Estimated by a model fitted to DFT

1. ZrSiO4 [#141], substitutional molybdenum on the zirconium site neighboring an interstitial vanadium atom: estimated HSE (remark: shallow levels aren't counted) (+/2+) double donor level above the valence band 3.42 eV
2. α-Al2O3, Cu_Al-Zn_Al pair: estimated HSE06 (remark: shallow levels aren't counted) transition level for +1/0 relative to the VBM 0.61 eV
3. crystalline InGaZnO4, with Ga and Zn ordered in rows, Si on Ga's site next to Sr on In's site: estimated HSE06 (remark: shallow levels aren't counted) transition level above valence band (+1/0) 0.27 eV
4. monoclinic ZrO2, Si on O's site next to Y on Zr's site: surrogate HSE06 (remark: shallow levels aren't counted) transition level above valence band (0/-1) 3.2 eV
5. C-type Y2O3, Li on Y's site next to Si on Y's site: surrogate HSE06 (remark: shallow levels aren't counted) position of the +1/0 level above the VBM 1.35 eV
6. 3C-SiC, complex of Bi replacing a Si atom and interstitial Na: estimated HSE06 (remark: shallow levels aren't counted) ε(+2/+1) referenced to the valence band edge 2.2 eV
7. α-quartz SiO2, complex of a single Na interstitial and a single Ca atom replacing Si at nearest-neighbour separation: ML-HSE06 (remark: shallow levels aren't counted) transition level above valence band (+2/+1) 0.33 eV
8. bulk hexagonal BN, complex of a La_B substitution and an extra, interstitial Na atom: ML-HSE06 (remark: shallow levels aren't counted) ε(0/-1) referenced to the valence band edge 5.02 eV
9. monoclinic HfO2 [P21/c], Mg substituting for Hf next to one O atom in an interstitial position: ML-HSE06 (remark: shallow levels aren't counted) (-2/-4) level measured from the valence band maximum 3.04 eV
10. wurtzite AlN [P63mc], first-neighbour pair formed by the Zn-on-Al substitution and Sn occupying one Al site: ML-HSE06 (remark: shallow levels aren't counted) +1/0 charge-state transition energy above the VBM 0.41 eV
11. zinc-blende InP, one Y atom in place of a host In atom adjacent to the V_P defect: ML-estimated HSE06 (remark: shallow levels aren't counted) +1/-1 level, VBM-referenced 1.08 eV
12. wurtzite ZnO, Mn at a Zn site paired with an extra, interstitial Ni atom: ML-estimated HSE06 (remark: shallow levels aren't counted) transition level for +2/+1 relative to the VBM 0.82 eV
13. zinc-blende ZnSe [F-43m], Li at a site normally held by Zn immediately neighbouring the Li_Zn substitutional defect: ML-HSE06 (remark: shallow levels aren't counted) (-1/-2) level measured from the valence band maximum 0.33 eV
14. bixbyite In2O3, interstitial lithium next to an extra, interstitial manganese atom: ML-estimated HSE06 (remark: shallow levels aren't counted) transition level for +2/+1 relative to the VBM 2.2 eV
15. CuAu-I ordered InGaAs2, W atom occupying a Ga site next to a Li atom at an interstitial site, an ordered alloy: ML-estimated HSE06 (remark: shallow levels aren't counted) (+2/0) level measured from the valence band maximum 0.58 eV
16. β-Ga2O3, Li_Ga-Ni_Ga pair: estimated HSE06 (remark: shallow levels aren't counted) -2/-3 ionization level above the VBM 2.46 eV
17. rock-salt MgO, single As atom replacing O with one Ti atom in place of a host Mg atom as its nearest neighbour: surrogate HSE06 (remark: shallow levels aren't counted) 0/-1 ionization level above the VBM 5.67 eV
18. hafnon (HfSiO4), vacancy left by a missing Hf atom immediately neighbouring C at a site normally held by O: surrogate HSE06 (remark: shallow levels aren't counted) +2/0 level, VBM-referenced 2.92 eV
19. wurtzite GaN, sodium atom at an interstitial site next to a nickel interstitial: ML-HSE06 (remark: shallow levels aren't counted) +2/+1 level relative to the VBM 1.35 eV
20. sinoite (Si2N2O), nearest-neighbour pair of Ga substituting for Si and K at a site normally held by Si: estimated HSE06 (remark: shallow levels aren't counted) ε(-2/-3) referenced to the valence band edge 3.45 eV
21. cubic BAs [F-43m], nearest-neighbor pair of Na on the B site and N replacing an As atom: surrogate HSE06 (remark: shallow levels aren't counted) -1/-2 ionization level above the VBM 1.11 eV
22. ZnTe [F-43m], N_Te-Nb_Zn complex: estimated HSE06 (remark: shallow levels aren't counted) 0/-1 thermodynamic level (from VBM) 1.72 eV
23. beta-Si3N4 [P63/m], nearest-neighbor pair of a Mn_i interstitial and Hf on the Si site: ML-estimated HSE06 (remark: shallow levels aren't counted) E(+2/+1) − E_VBM 1.58 eV
24. zinc-blende GaAs [F-43m], tin replacing a gallium atom beside rhenium at a gallium site: ML-predicted HSE06 (remark: shallow levels aren't counted) +2/+1 level, VBM-referenced 0.36 eV